Calculated results with some random noise added

With approximate DFT-HSE06, we obtain for the Ca-Sn pair (CaHf–SnHf) in monoclinic hafnia (remark: some electrons of Ca_Hf–Sn_Hf(-4) may be the host's own) a (2-/4-) transition level above the valence band of 5.21 eV. Calculations on the Si-Zr pair (SiAl–ZrAl) in sapphire (aluminum oxide) with approximate DFT-HSE06 yield a (2+/0) transition level above the valence band of 5.43 eV.